Machine-learning estimates, not calculations

[estimated HSE06] monoclinic ZrO2 (space group P21/c), complex of C in place of one O atom and a Fe_Zr substitution (remark: shallow levels aren't counted): +6/+5 level, VBM-referenced = 0.24 eV
[ML-r2SCAN] LiTaO3 (space group R3c), W migration by the interstitial mechanism, rhombohedral, charge +1: kinetic barrier to long-range diffusion = 1.69 eV
[estimated HSE06] wurtzite ZnO, complex of Se at a site normally held by O and an interstitial F atom at nearest-neighbour separation (remark: shallow levels aren't counted): E(+1/-1) − E_VBM = 1.15 eV
[ML-predicted HSE06] La2O3 (space group P-3m1), +4 state of Zr_i, hexagonal: hopping barrier for long-range diffusion = 1.63 eV
[surrogate HSE06] HfZrO4 (space group Pc), substitutional Mg on the Hf sublattice paired with substitutional Te on the O sublattice, an ordered alloy: binding energy (positive if they attract) (Fermi level at the host's own trapped hole's level) = 2.35 eV
[ML-estimated HSE06] bixbyite In2O3 (space group Ia-3), P on the O site next to interstitial O (remark: shallow levels aren't counted): ε(+5/+3) − E_V = 0.95 eV
[ML-HSE06] zinc-blende BAs, Re at a B site next to a Si_As substitution (remark: shallow levels aren't counted): ε(0/-1) − E_V = 1.72 eV
[surrogate HSE06] c-Si, nearest-neighbor pair of substitutional Pt on the Si sublattice and a Ge_Si substitution: binding energy (positive if they attract) (Ge_Si(0) + Pt_Si(+2) → Ge_Si–Pt_Si(+2)) = 0.01 eV